Machine-learning estimates, not calculations

Q: What does ML-predicted HSE06 give for a nickel atom at an interstitial site beside a manganese atom occupying a hafnium site in baddeleyite-type HfO2?
A: The binding energy (positive if they attract) (between neutral defects) is 2.8 eV.

Task: estimate the ML-HSE06 result for F on the O sublattice and one Sr atom in place of a host Sc atom side by side in bixbyite Sc2O3 (remark: shallow levels aren't counted).
Answer: transition level for -1/-2 relative to the VBM 5.57 eV

Q: What does ML-estimated HSE06 give for a nearest-neighbor pair of a Li atom at an interstitial site and interstitial Co in zinc-blende SiGe (space group F-43m) (an ordered alloy) (remark: shallow levels aren't counted)?
A: The (+2/+1) level measured from the valence band maximum is 0.7 eV.

Q: What does ML-HSE06 give for the nearest-neighbour configuration of one Pt atom in place of a host C atom and the O_i defect in C (space group Fd-3m)?
A: The Fermi-level-dependent binding energy at the valence band's top is 2.31 eV.

Q: What does surrogate HSE06 give for Zn in place of one Si atom paired with a Cr interstitial in beta-Si3N4?
A: The binding energy for Zn_Si(-2) + Cr_i(+1) → Zn_Si–Cr_i(-1) is 1.92 eV.

Task: estimate the ML-predicted HSE06 result for a complex of Cl at a C site and a Li_i interstitial in 4H-SiC.
Answer: binding energy of the complex formed via Cl_C(+1) + Li_i(+1) → Cl_C–Li_i(+2) 0.86 eV

Task: estimate the estimated HSE06 result for the nearest-neighbour pair of an extra Cu atom between lattice sites and B substituting for Al in alpha-Al2O3 (space group R-3c) (remark: shallow levels aren't counted).
Answer: transition level above valence band (+2/+1) 2.89 eV

Task: estimate the estimated HSE06 result for S at a site normally held by O directly beside interstitial N in quartz-type GeO2.
Answer: binding energy for all-neutral constituents 0.85 eV

Task: estimate the surrogate HSE06 result for B on Ga's site next to interstitial Mn in monoclinic Ga2O3.
Answer: fixed-charge binding energy for B_Ga(0) + Mn_i(+1) → B_Ga–Mn_i(+1) 0.86 eV

Q: What does estimated HSE06 give for the nearest-neighbour configuration of one In atom in place of a host Zr atom and N at a site normally held by O in monoclinic ZrO2?
A: The binding energy (positive if they attract) (Fermi level at mid-gap) is -0.17 eV.

Q: What does surrogate HSE06 give for zinc substituting for boron beside potassium replacing a boron atom in cubic BN?
A: The binding energy (positive if they attract) (between neutral defects) is 1.43 eV.

Task: estimate the ML-r2SCAN result for vacancy-mediated Te diffusion in In2O3 (space group Ia-3) (bixbyite, on O's site, paired with a vacancy of O, charge +2).
Answer: activation energy for migration 2.51 eV

Q: What does ML-predicted HSE06 give for As on Ga's site next to Ti on Ga's site in InGaZnO4 (space group P2/m) (an ordered alloy)?
A: The binding energy of the neutral pair is 0.18 eV.

Task: estimate the ML-HSE06 result for Cd on Ge's site next to Zn on Ge's site in diamond-cubic Ge (space group Fd-3m).
Answer: binding energy with the Fermi level at the conduction band's bottom -1.44 eV

Q: What does ML-HSE06 give for the nearest-neighbour pair of Ti on the Sn sublattice and one Br atom in place of a host O atom in rutile SnO2?
A: The binding energy of the complex formed via Br_O(+1) + Ti_Sn(0) → Br_O–Ti_Sn(+1) is 0.36 eV.

Task: estimate the ML-estimated HSE06 result for La on O's site next to P on O's site in hexagonal La2O3 (space group P-3m1).
Answer: binding energy (positive if they attract) (Fermi level at the conduction band's bottom) 0.69 eV

Q: What does surrogate HSE06 give for C in place of one N atom paired with a Re atom occupying an Al site in wurtzite AlN (remark: shallow levels aren't counted)?
A: The energy of the -1/-2 transition above the valence band top is 5.48 eV.

Q: What does ML-estimated HSE06 give for interstitially diffusing Pd, q = +1 in zinc-blende ZnSe?
A: The activation energy for migration is 0.32 eV.

Q: What does ML-predicted HSE06 give for the C_P-Mo_Ga pair in 3C-GaP (remark: shallow levels aren't counted)?
A: The +1/0 charge-state transition energy above the VBM is 0.74 eV.

Task: estimate the ML-estimated HSE06 result for a B_Hf substitution next to a fluorine atom at an interstitial site in Hf0.5Zr0.5O2 in hafnia's polar orthorhombic form, with Hf and Zr in alternate (001) planes.
Answer: reaction energy gain for B_Hf(-1) + F_i(-1) → B_Hf–F_i(-2) 0.52 eV

Q: What does ML-HSE06 give for Au on Si's site next to Sn on Si's site in diamond cubic Si (space group Fd-3m) (remark: shallow levels aren't counted)?
A: The transition level below conduction band (0/-1) is 0.47 eV.

Task: estimate the surrogate HSE06 result for a complex of a single P atom replacing N and Ag at a site normally held by Ga at nearest-neighbour separation in wurtzite GaN.
Answer: binding energy when E_F lies at the conduction band's bottom 0.15 eV

Q: What does estimated HSE06 give for a complex of Hf replacing a Ca atom and Sn in place of one Ca atom in fluorite CaF2 (remark: shallow levels aren't counted)?
A: The energy of the +4/+2 transition above the valence band top is 4.49 eV.

Task: estimate the ML-predicted r2SCAN result for the interstitial Se atom carrying total charge +2 in BeO (space group P63mc) (wurtzite).
Answer: migration barrier 2.15 eV

Task: estimate the ML-predicted HSE06 result for the nearest-neighbour configuration of F at an interstitial site and one Ta atom in place of a host Ga atom in zinc-blende GaAs (space group F-43m).
Answer: binding energy at E_F = mid-gap 0.84 eV

Task: estimate the ML-predicted HSE06 result for a Sn atom occupying a Cd site beside an As_Te substitution in sphalerite-type CdTe.
Answer: binding energy (positive if they attract) (Fermi level at mid-gap) 1 eV

Task: estimate the ML-HSE06 result for Ni on interstitial sites in charge state 0 in wurtzite ZnO.
Answer: rate-limiting migration barrier 0.74 eV

Task: estimate the ML-estimated HSE06 result for interstitial Sb atoms, q = +5 in zircon, ZrSiO4.
Answer: migration barrier 1.96 eV

Task: estimate the ML-predicted HSE06 result for a complex of La on the Hf site and Nb on the Si site in hafnon, HfSiO4.
Answer: binding energy of the complex formed via La_Hf(-1) + Nb_Si(-1) → La_Hf–Nb_Si(-2) 0.02 eV

Task: estimate the ML-HSE06 result for the Pt interstitial, q = 0 in InGaAs2 (space group P-4m2) (ordered zinc-blende).
Answer: migration barrier 0.5 eV

Q: What does estimated r2SCAN give for As hopping via vacancies in LiTaO3 (space group R3c) (rhombohedral, on O's site, paired with a vacancy of O, charge +1)?
A: The energy barrier for diffusion (excluding formation) is 2.41 eV.

Q: What does ML-HSE06 give for Cl on the O site paired with a O vacancy in the +3 charge state in bixbyite Y2O3?
A: The energy barrier for diffusion (excluding formation) is 1.8 eV.